Note: every value here is a machine-learned estimate of the named method's result; none was calculated or measured. Some random noise has been added.

In estimated HSE06, the neutral-pair binding energy associated with the In_Ce substitutional defect and Na on the Ce sublattice side by side in fluorite CeO2 is 0.11 eV.
The estimated HSE06 functional places the neutral complex binding energy for one Si atom in place of a host In atom and substitutional Mg on the In site side by side in crystalline InGaZnO4, with Ga and Zn ordered in rows at about 3.2 eV.
Q: What is the estimated HSE06 binding energy (separated minus paired, all defects neutral) for litharge-type SnO containing interstitial Pd and the Li-on-Sn substitution as nearest neighbours? A: 0.7 eV.
Estimated HSE06 puts the pair dissociation energy (energy needed to split the neutral pair into isolated neutral defects) for the nearest-neighbour configuration of a single Si atom replacing W and H at an interstitial site in WSe2 (P63/mmc) at about 0.84 eV.
We report the estimated HSE06 pairwise binding energy for interstitial Cu in the first coordination shell of one F atom in an interstitial position in BN (P63/mmc) (remark: all defects neutral) as about 3.87 eV.
Using estimated HSE06, we find that the binding energy for a single Pt atom replacing Ti in the first coordination shell of a single Ni atom replacing Sr in tetragonal SrTiO3 (remark: all defects neutral) is 2.0 eV.
[estimated HSE06] The pair stabilization energy (energy saved by combining two neutral defects into a neutral complex) for a single W interstitial adjacent to substitutional Al on the Si site in orthorhombic Si2N2O is 5.38 eV.
Result for a single Ta adatom in the first coordination shell of an added Cr atom on top of the layer in monolayer WS2, estimated HSE06 level, neutral binding energy (referenced to the two isolated neutral defects, positive if pairing is favoured): 3.0 eV.
This section concerns a single Te atom replacing S as a nearest neighbour of one F atom in an interstitial position in bulk 2H-WS2, whose complex binding energy (sum of the two neutral formation energies minus that of the neutral pair) in estimated HSE06 is 0.5 eV.
The estimated HSE06 functional places the neutral binding energy (referenced to the two isolated neutral defects, positive if pairing is favoured) for the Cu adatom and the Cr adatom on neighbouring sites in monolayer MoTe2 at 0.7 eV.
The pair binding strength (energy by which the neutral pair lies below its separate neutral constituents) for cubic BN in which the N vacancy has captured an extra Co atom between lattice sites, according to estimated HSE06, is 7.9 eV.
Property: pair stabilization energy (energy saved by combining two neutral defects into a neutral complex); system: a complex of the Si monovacancy and the Na-on-N substitution at nearest-neighbour separation in Si2N2O; estimated HSE06 value: 5.3 eV.
In the case of an extra Na atom between lattice sites with a single P atom replacing Zn as its nearest neighbour in wurtzite ZnO, the neutral binding energy (referenced to the two isolated neutral defects, positive if pairing is favoured) from estimated HSE06 is 0.98 eV.
For the pair binding energy of C occupying one S site adjacent to W at an interstitial site in ZnS (remark: all defects neutral), estimated HSE06 yields about 5.0 eV.
Checked the estimated HSE06 defect binding energy (pair and separate parts all uncharged, positive means bound) for a complex of Te occupying one Se site and Be occupying one W site at nearest-neighbour separation in WSe2 (P63/mmc) and got 0.4 eV.
